Surrogate-model predictions for possibly hypothetical materials (not simulated directly).

Ag₀.₃₂Ga₀.₂₈Sb₀.₂₉P₀.₁₁ glass by ML-r2SCAN with HSE06's shift (remark: a learned potential made the glass; this method failed a lab check) => estimated Tauc gap 0.6 eV
amorphous Ta₀.₅₃Mg₀.₃₄Al₀.₁₃O₁.₈₆ by ML-r2SCAN with HSE06's shift (remark: a learned potential made the glass; this method failed a lab check) => estimated Tauc gap 4.9 eV
amorphous Hf₀.₇₈Zr₀.₁₁Si₀.₁₁O₂ by ML-r2SCAN with HSE06's shift (remark: a learned potential made the glass; this method failed a lab check) => estimated Tauc gap 5.5 eV
amorphous Hf68Ta20Al12 oxide by ML-r2SCAN with HSE06's shift (remark: a learned potential made the glass; this method failed a lab check) => estimated Tauc gap 5.0 eV
amorphous Zr₀.₃₉Si₀.₃₃Al₀.₂₈O₁.₈₆ by ML-r2SCAN with HSE06's shift (remark: a learned potential made the glass; this method failed a lab check) => estimated Tauc gap 5.5 eV
amorphous Si₀.₀₄Te₀.₅₆Se₀.₄ by ML-r2SCAN with HSE06's shift (remark: a learned potential made the glass; this method failed a lab check) => estimated Tauc gap 0.7 eV
amorphous P₀.₄₅Zr₀.₃₂Al₀.₁₃Si₀.₁O₂.₁₆ by ML-r2SCAN with HSE06's shift (remark: a learned potential made the glass; this method failed a lab check) => estimated Tauc gap 5.8 eV
amorphous Ti45Y40Si15 oxide by ML-r2SCAN with HSE06's shift (remark: a learned potential made the glass; this method failed a lab check) => estimated Tauc gap 4.4 eV
amorphous Zr₀.₇₄Ba₀.₂₆O₁.₇₄ by ML-r2SCAN with HSE06's shift (remark: a learned potential made the glass; this method failed a lab check) => estimated Tauc gap 5.2 eV
amorphous silicon aluminum zirconium oxynitride (Al/(Si+Al+Zr) = 0.33, Zr/(Si+Al+Zr) = 0.15, N/(N+O) = 0.43) by ML-r2SCAN with HSE06's shift (remark: a learned potential made the glass; this method failed a lab check) => estimated Tauc gap 3.9 eV
amorphous hafnium lead yttrium oxynitride (Pb/(Hf+Pb+Y) = 0.25, Y/(Hf+Pb+Y) = 0.04, N/(N+O) = 0.43) by ML-r2SCAN with HSE06's shift (remark: a learned potential made the glass; this method failed a lab check) => estimated Tauc gap 2.9 eV
amorphous Ge₀.₁₄Se₀.₀₉S₀.₇₇ by ML-r2SCAN with HSE06's shift (remark: a learned potential made the glass; this method failed a lab check) => estimated Tauc gap 2.3 eV
amorphous hafnium silicon oxynitride (Si/(Hf+Si) = 0.12, N/(N+O) = 0.7) by ML-r2SCAN with HSE06's shift (remark: a learned potential made the glass; this method failed a lab check) => estimated Tauc gap 3.1 eV
amorphous Hf₀.₁₇Ge₀.₆As₀.₂₃ by ML-r2SCAN with HSE06's shift (remark: a learned potential made the glass; this method failed a lab check) => estimated Tauc gap 1.1 eV
amorphous Al₀.₅₅Y₀.₄₅O₁.₅ by ML-r2SCAN with HSE06's shift (remark: a learned potential made the glass; this method failed a lab check) => estimated Tauc gap 5.7 eV
amorphous Y₀.₄₈Zr₀.₂₄Si₀.₂₁Al₀.₀₇O₁.₇₂₅ by ML-r2SCAN with HSE06's shift (remark: a learned potential made the glass; this method failed a lab check) => estimated Tauc gap 5.5 eV
amorphous Sb₀.₁₈Te₀.₂₃Se₀.₂₆S₀.₃₃ by ML-r2SCAN with HSE06's shift (remark: a learned potential made the glass; this method failed a lab check) => estimated Tauc gap 1.0 eV
amorphous Ta71Al29 oxide by ML-r2SCAN with HSE06's shift (remark: a learned potential made the glass; this method failed a lab check) => estimated Tauc gap 4.8 eV
amorphous Bi₀.₆₇Ti₀.₃₃O₁.₆₆₅ by ML-r2SCAN with HSE06's shift (remark: a learned potential made the glass; this method failed a lab check) => estimated Tauc gap 3.5 eV
amorphous La₀.₅₆Hf₀.₃₂Ca₀.₁₂O₁.₆ by ML-r2SCAN with HSE06's shift (remark: a learned potential made the glass; this method failed a lab check) => estimated Tauc gap 5.3 eV
amorphous Bi₀.₆₅In₀.₁₉Se₀.₁₆ by ML-r2SCAN with HSE06's shift (remark: a learned potential made the glass; this method failed a lab check) => estimated Tauc gap 0.6 eV
amorphous Sb₀.₁₇O₀.₈₃ by ML-r2SCAN with HSE06's shift (remark: a learned potential made the glass; this method failed a lab check) => estimated Tauc gap 3.5 eV
amorphous Hf₀.₃₇Sb₀.₁₉Te₀.₄₄ by ML-r2SCAN with HSE06's shift (remark: a learned potential made the glass; this method failed a lab check) => estimated Tauc gap 1.5 eV
amorphous Ta₀.₆₄Si₀.₁₉Ti₀.₁₂Ge₀.₀₅O₂.₃₂ by ML-r2SCAN with HSE06's shift (remark: a learned potential made the glass; this method failed a lab check) => estimated Tauc gap 4.6 eV